Estimates, from a fitted model

For comparison, TbIr2SiO has an ML-estimated Debye temperature Θ_D of 274 kelvin.
For comparison, LaLiSiO4 has an ML-estimated band gap of 7.6 eV.